* Hf8Si (C2/m), (22-1) facet: ML-DFT (PBEsol) surface energy 2.0 J/m²
* CoNi3Si4 (Pm), (120) facet: ML-r2SCAN meta-GGA surface energy 1.9 J/m²
* CaBeSbCl (P3m1), (01-12) facet: ML-r²SCAN+rVV10 surface energy 0.6 J/m²
* NaCu3Au2 (P6/mmm), (21-30) surface: ML-r2SCAN meta-GGA surface energy 1.1 J/m²
* Na3AsSe4 (Pmn21), (011) surface: ML-r²SCAN+rVV10 surface energy 0.3 J/m²
* CaMoC2 (Pnma), (001) facet: ML-DFT (PBEsol) surface energy 1.4 J/m²
* NaIr3Pd6 (P4/mmm), (001) facet: ML-r²SCAN+rVV10 surface energy 1.0 J/m²
* AuCuZnSiS4 (I-4), (211) facet: ML-r2SCAN meta-GGA surface energy 0.4 J/m²